Neural-network predictions for materials that may not exist (not first-principles results).

[ML-r²SCAN] La2Pd6As [R-3m, No. 166]: incompressibility = 119 GPa
[ML-r²SCAN] Pd5Cd [C2/m, No. 12]: incompressibility = 165 GPa
[ML-r²SCAN] Sc5Sb10Te5Se10S6 [C2/m, No. 12]: incompressibility = 24.3 GPa
[ML-r²SCAN+rVV10] SrHfTeH4 [Pbca, No. 61]: incompressibility = 51.4 GPa
[ML-r²SCAN] Au2As3 [C2/m, No. 12]: incompressibility = 71 GPa
[ML-r²SCAN+U+rVV10] LaMn7O12 [C2/m, No. 12]: incompressibility = 189 GPa
[ML-r²SCAN] Ag18WSe2Cl36 [R-3, No. 148]: incompressibility = 25.7 GPa
[ML-r²SCAN] Ca8PtAg2 [Cm, No. 8]: incompressibility = 25.7 GPa
[ML-r²SCAN+rVV10] C4H3BrN2 [P2_1/c, No. 14]: incompressibility = 12.9 GPa
[ML-r²SCAN] LaFe7Cu3Pt7 [C2, No. 5]: incompressibility = 169 GPa
[ML-r²SCAN+rVV10] Pt3Au9Se6Br2ClO24 [P1, No. 1]: incompressibility = 30.6 GPa
[ML-r²SCAN+rVV10] BeSbI [P6_3mc, No. 186]: incompressibility = 27.6 GPa